Surrogate-model predictions

surrogate HSE06 gives Te in interstitial configuration, q = +2 in TiO2 (rutile) a migration barrier of 1.29 eV.
ML-estimated HSE06 predicts that interstitial Si in the +2 charge state in Al2O3 (θ-phase) has a migration barrier of 1.01 eV.
estimated HSE06 gives the Al_Zn-Be_i complex in zinc-blende ZnS a E_B (neutral) of 0.21 eV.
estimated HSE06 gives the Cd_Zr-H_i pair in monoclinic ZrO2 a binding energy (attraction positive) for Cd_Zr(-2) + H_i(+1) → Cd_Zr–H_i(-1) of 0.9 eV.
ML-estimated HSE06 gives the 1NN complex of one Na atom in place of a host Zn atom with La substituting for Zn in wurtzite ZnO a charge-neutral pair binding energy of 3.02 eV.
ML-HSE06 gives Mo at a Ga site paired with a Si atom occupying a Sb site in zinc-blende GaSb (remark: shallow levels aren't counted) a ε(0/-1) referenced to the valence band edge of 0.6 eV.
ML-predicted HSE06 predicts that interstitial manganese beside bismuth at a silicon site in Si-I has a complex binding energy for total charge +2 of -0.16 eV.
ML-r2SCAN gives Te migration by the interstitial mechanism in La2O3 (P-3m1) (hexagonal, charge +4) a migration barrier of 2.03 eV.
surrogate HSE06 gives the Ta_Hf-Li_i complex in monoclinic HfO2 (remark: shallow levels aren't counted) a (+2/+1) level measured from the valence band maximum of 4.24 eV.
estimated HSE06 gives interstitial Lu atoms with charge +1 in GaN (P63mc) (wurtzite) a migration energy of 1.66 eV.
surrogate HSE06 predicts that the first-neighbour pair formed by interstitial O and P occupying one O site in α-quartz SiO2 has a charge-neutral pair binding energy of 4.23 eV.
ML-estimated r2SCAN predicts that W_Ti–V_Ti pair in TiC (Fm-3m) (rock-salt) has a migration energy of 5.55 eV.